Note: every value here is a machine-learned estimate of the named method's result; none was calculated or measured. Some random noise has been added.

The surrogate r2SCAN result for the dopant segregation energy (positive if the dopant prefers the semiconductor interior to every interface site) of the YGe/Si(110) interface with Pt at an interstitial site (remark: an idealized interface) is -2.8 eV.
The table lists the surrogate r2SCAN interface segregation energy for the YGe (CrB type)/Si(001) heterointerface hosting interstitial vanadium (remark: an idealized interface) as -0.9 eV.
The surrogate r2SCAN best-site segregation energy for an interstitial O atom at the interface that Si(110) forms with Sr (remark: an idealized interface) is about -3.0 eV.
With surrogate r2SCAN, the segregation energy (energy change on moving the dopant from inside the semiconductor to its most stable interface site) for the O interstitial at the Ge(110) face beneath a layer of ZrGe (FeB type) (remark: an idealized interface) is about -1.5 eV.
